Machine-learning estimates, not calculations

formula, space group, system, functional, result
polar orthorhombic HfO2, Pca21, Zr_Hf substitutional defect in the first coordination shell of Cu at a site normally held by Hf, surrogate HSE06, stabilization energy of the pair in Cu_Hf(-1) + Zr_Hf(0) → Cu_Hf–Zr_Hf(-1) 0.15 eV
4H-SiC, P63mc, chlorine in place of one carbon atom next to a nitrogen atom occupying a silicon site, ML-predicted HSE06, stabilization energy of the pair in Cl_C(+1) + N_Si(0) → Cl_C–N_Si(+1) 3.54 eV